Estimates, from a fitted model

Columns: ML-estimated Poisson ratio; ML-estimated volume per atom [Å³]
Ba<sub>0.92</sub>Ni<sub>4</sub>Sb<sub>10.74</sub>Sn<sub>1.26</sub> | 0.26, 23
MgTi4Al8 (I4/mmm) | 0.20, 16.5
gallium aluminum oxide (Ga<sub>0.1</sub>Al<sub>1.9</sub>O<sub>3</sub>) | 0.25, 8.7
C4 Hf1 P1 Ti4 | 0.20, 11.7
lanthanum holmium niobium oxide (La<sub>2.55</sub>Ho<sub>0.45</sub>NbO<sub>7</sub>) | 0.26, 14.6
Zr2Cr8C9N | 0.26, 9.6
titanium aluminum oxide (Ti<sub>4</sub>AlO<sub>3</sub>) | 0.26, 11.6
phosphorus pentachloride (PCl<sub>5</sub>) | 0.27, 28
potassium rubidium cobalt bromide (KRb4Co2Br9) | 0.30, 35
lanthanum silicide (La<sub>2</sub>Si) (I4/mcm) | 0.28, 30
samarium holmium niobium oxide (SmHo<sub>2</sub>NbO<sub>7</sub>) | 0.27, 13.3
Ba4La2Sc5TaO17 | 0.27, 14.4
Zn0.024Al0.776Co6.32W0.88 | 0.29, 11.6
tantalum zirconium carbide (Ta<sub>0.7</sub>Zr<sub>0.3</sub>C<sub>0.994</sub>) | 0.21, 11.4
Cs<sub>3</sub>LaTl intermetallic | 0.28, 66
Al2MoSn (Fm-3m) | 0.30, 17.5
Fe<sub>0.05</sub>Se<sub>2</sub>Pd<sub>0.95</sub> | 0.29, 21
aluminum indium arsenide (AlIn<sub>5</sub>As<sub>6</sub>) | 0.29, 27
strontium praseodymium aluminum sulfide (SrPr<sub>2</sub>Al<sub>2</sub>S<sub>7</sub>) | 0.27, 23
C4 Pd1 Si1 Ti6 | 0.24, 12.0
CdH<sub>2</sub>CN<sub>5</sub> | 0.35, 11.5
Ba<sub>0.92</sub>Ni<sub>4</sub>Sb<sub>3.82</sub>Sn<sub>8.18</sub> | 0.28, 23
K<sub>0.94</sub>Rb<sub>0.06</sub>BiP<sub>2</sub>Se<sub>6</sub> (P2<sub>1</sub>) | 0.28, 27
LiC2Br9 | 0.28, 29